Estimates only: a machine-learned model predicted what each named method would give, and no value below is a calculation or measurement. Some random noise has been added.

With exchange and correlation described by ML-predicted HSE06, the binding energy for an extra C atom between lattice sites paired with S at a site normally held by O at nearest-neighbour distance in SnO2 (remark: all defects neutral) is 0.2 eV.
Here the pair binding strength (energy by which the neutral pair lies below its separate neutral constituents) for the nearest-neighbour configuration of the Cr interstitial and the Bi_Si substitutional defect in SiGe, ordered as zinc blende (the real alloy is random) is given by ML-predicted HSE06 as about -0.21 eV.
Using ML-predicted HSE06, we find that the pair binding energy (neutral charge states, negative if unbound) for the first-neighbour pair formed by Pd substituting for Ge and Sc at an interstitial site in SiGe, ordered as zinc blende (the real alloy is random) is about 2.2 eV.
For Mg(0001) on YOF(0001) (rhombohedral oxyfluoride structure) with S at a coverage of 0.56 ML between them (remark: not checked against measurements), ML-predicted r2SCAN gives the relaxed interfacial work of separation as about 0.5 J/m2.
Going by ML-predicted HSE06, the interstitial binding energy (relative to the existing neutral cluster and a distant neutral interstitial, positive if bound) for the dopant-decorated vacancy S4V in germanium with one Hf atom in an interstitial position attached should be 2.8 eV.
For the relaxed separation energy per unit area for W2B(101) (CuAl2 structure) covered first with 1.2e15 atoms/cm² of O and then with Sr(111) (remark: not checked against measurements), the ML-predicted r2SCAN value is about 2.1 J/m2.
The short answer is that the ML-predicted HSE06 association energy (energy released on pairing, with all species neutral) for Bi on the Sc sublattice paired with a single H interstitial at nearest-neighbour distance in bixbyite Sc2O3 is about 1.10 eV.
ML-predicted r2SCAN+rVV10 relaxed separation energy per unit area for Ga(010) bonded to rutile-type MgF2(100) with Zr impurities at 6.3e14 cm⁻² in between (remark: this method failed a lab check: a work of adhesion's change between two substrates): 0.5 J/m2.
Here the binding energy (separated minus paired, all defects neutral) for the nearest-neighbour configuration of a single Cu interstitial and the O-on-N substitution in GaN is given by ML-predicted HSE06 as 1.0 eV.
The ML-predicted r2SCAN result for the relaxed separation work of Rh(111) in contact with Pt-ended delafossite-type PtCoO2(0001) across an interface containing P at 0.57 monolayer coverage (remark: not checked against measurements) is 3.5 J/m².
In the case of Pd on the Al sublattice and In on the Al sublattice on neighbouring sites in wurtzite AlN (remark: all defects neutral), the pair binding energy from ML-predicted HSE06 is 0.7 eV.
The short answer is that the ML-predicted r2SCAN+rVV10 work of separation for the Sn(100)/C-ended WC(0001) (tungsten carbide structure) stack with 0.90 ML of Si between the layers (remark: this method has passed no lab check, and failed one on pairs that react) is 1.18 J/m².
Based on ML-predicted r2SCAN, the best-site segregation energy (interface minus semiconductor interior) for the O interstitial sitting between the amorphous Ga0.7La0.3O1.5 film and the Si(001) surface (remark: an idealized interface; a learned potential made the glass) is estimated at -0.8 eV.
For a system consisting of an overlayer of Nb(110) on anti-CdI2-type Ta2C(01-11) with 3.4e14 atoms/cm² of F at the buried interface (remark: this method has passed no lab check, and failed one on pairs that react), the ML-predicted r2SCAN+rVV10 work of separation is 2.62 J/m2.
As for substitutional As at the boundary between Ge(001) and a film of Gd3Si5 (remark: an idealized interface), the solute segregation energy (energy with the dopant at its preferred interface site less that with it in the semiconductor) with ML-predicted r2SCAN comes out at -1.7 eV.
If you need the pair dissociation energy (energy needed to split the neutral pair into isolated neutral defects) for zinc-blende GaP containing the S interstitial and substitutional H on the P site as nearest neighbours, ML-predicted HSE06 gives about 3.7 eV.
In this work, the binding energy (energy released when two neutral defects form a neutral pair) for an extra B atom between lattice sites as a nearest neighbour of Y occupying one Ge site in Ge at the ML-predicted HSE06 level is 3.35 eV.
